Approximate values from a learned model for materials that may not exist (not simulated directly).

## monoclinic Na6BrCl5 (C2/m)
ML-r2SCAN results
electron effective mass: 0.39 mₑ

## tetragonal Sr4Sn3O10 (I4/mmm)
ML-r2SCAN results
electron effective mass: 0.34 mₑ

## monoclinic Na3Sr2TaO6 (C2/m)
ML-r2SCAN results
electron effective mass: 0.74 mₑ

## monoclinic Lu2ZrO5 (C2/c)
ML-r2SCAN results
electron effective mass: 1.13 mₑ

## orthorhombic K2RbAgSe2 (Ibam)
ML-r²SCAN+rVV10 results
electron effective mass: 0.263 mₑ

## Mg2Fe3RhO8 (P-1)
ML-r²SCAN+U results
electron effective mass: 7.7 mₑ

## tetragonal CsK2PSe4 (P-42_1c)
ML-r²SCAN+rVV10 results
electron effective mass: 0.68 mₑ

## rhombohedral RbPdBrCl2 (R-3m)
ML-r²SCAN+U+rVV10 results
electron effective mass: 0.95 mₑ

## monoclinic CsTl2WCl8 (P2/m)
ML-r²SCAN+U+rVV10 results
electron effective mass: 2.19 mₑ

## cubic AgBiSe2 (P2_13)
ML-r²SCAN+rVV10 results
electron effective mass: 0.45 mₑ

## Fr2ThF6 (P-62m)
ML-r2SCAN results
electron effective mass: 0.52 mₑ

## Rb5AgI4 (I4/mmm)
ML-r²SCAN+rVV10 results
electron effective mass: 0.52 mₑ

## ScGaTe2Se (P21/c)
ML-r²SCAN+rVV10 results
electron effective mass: 0.79 mₑ

## orthorhombic CdAg2HfF8 (Pmmm)
ML-r2SCAN results
electron effective mass: 0.53 mₑ

## tetragonal LiAlSiTe4 (I-4)
ML-r²SCAN+rVV10 results
electron effective mass: 0.57 mₑ

## monoclinic C7H10O4S2 (Cc)
ML-r²SCAN+rVV10 results
electron effective mass: 6.5 mₑ

## Ce4Zr3Ge2O18 (C2/c)
ML-r²SCAN+rVV10 results
electron effective mass: 48 mₑ

## trigonal KSrScF6 (P-31c)
ML-r²SCAN+U results
electron effective mass: 4.2 mₑ

## Zn2Si3CN4 (P-4m2)
ML-r2SCAN results
electron effective mass: 0.44 mₑ

## monoclinic FrK3ZnSnPb2 (P2_1/m)
ML-r2SCAN results
electron effective mass: 0.51 mₑ

## monoclinic GaAg2BS3O (Cm)
ML-HSE06 with spin-orbit coupling where it matters, over all directions results
electron effective mass: 0.28 mₑ

## monoclinic K4Mg3U2TeS8 (P2/m)
ML-r²SCAN+rVV10 results
electron effective mass: 6.4 mₑ

## InGa2Sb3 (Cc)
ML-r²SCAN+rVV10 results
electron effective mass: 0.050 mₑ

## trigonal FeSc2AlO6 (P31m)
ML-r2SCAN results
electron effective mass: 17.4 mₑ